Rough figures, taken from calculations and perturbed at random

## α-quartz GeO2 (P3121, No. 152), diffusion of interstitial Ta, q=+2, unpaired electrons: 1
approximate HSE results
remark: In r2SCAN a form with the displaced host atom further from the guest, or the host further rearranged, lies up to 0.3 eV below the lowest compact form
migration energy barrier along the [0 0 1] direction: 0.48 eV

## zinc-blende ZnSe (F-43m, No. 216), diffusion of interstitial W, q=+3, unpaired electrons: 3
approximate r²SCAN results
migration barrier for 3D percolation: 0.85 eV